{"formula": "amorphous As81Ta19 oxynitride with 12% N", "xc": "ML-DFT (r2SCAN)", "remark": "a learned potential made the glass", "formation energy [eV per atom]": -1.90}
{"formula": "Nb21S8(100)/germanium monosulfide (100)", "xc": "ML-r2SCAN+rVV10 with HSE06 band edges", "remark": "this method failed a lab check", "Schottky barrier height for electrons [eV]": 0.74}